Estimates for ideal, clean interfaces

According to ML-r2SCAN+rVV10, P6<sub>3</sub>mc BeO(11-20) on a Pnma MgB<sub>4</sub>(101) substrate has an interface separation energy of 1.48 J m⁻².
According to ML-r2SCAN+rVV10, Cmc2<sub>1</sub> ZrGeTe<sub>4</sub>(010) on a Fm-3m Na<sub>2</sub>S(111) substrate has an interface separation energy of 0.24 J m⁻².
According to ML-r2SCAN+rVV10, R-3m Ti5Al2C3(0001) on Pm-3m PaIr3(100) has an interface separation energy of 5.65 J m⁻².
At the ML-r2SCAN+rVV10 level, Fm-3m Pd(110) on a Cmcm YGe<sub>3</sub>(010) substrate shows an interface separation energy of 4.7 J m⁻².
According to ML-r2SCAN+rVV10, P63mc AlN(11-20) on I-4 ZnGa2S4(100) has an interface separation energy of 0.58 J m⁻².
At the ML-r2SCAN+rVV10 level, P6<sub>3</sub>mc MgTe(10-10) on a R-3m NaHoS<sub>2</sub>(10-11) substrate shows an interface separation energy of 0.54 J m⁻².
At the ML-r2SCAN+rVV10 level, Pnnm InS(101) on a Pnnm OsAs<sub>2</sub>(010) substrate shows an interface separation energy of 1 J m⁻².
At the ML-r2SCAN+rVV10 level, Ccce AuSn4(001) on P-3m1 CaI2(0001) (remark: this method failed a lab check: work of separation) shows an interface separation energy of 0.2 J m⁻².